Nb₂Tl₂Se₂Br₇Cl [P2₁, monoclinic] by ML-r2SCAN+rVV10 → frequency of the highest phonon mode 369 cm^-1
BaRa₃Ca₈Ti₄O₂₀ [R3, rhombohedral], at 300 K by ML-r2SCAN → mode-heat-capacity-weighted average anharmonic linewidth as a percentage of frequency 3.65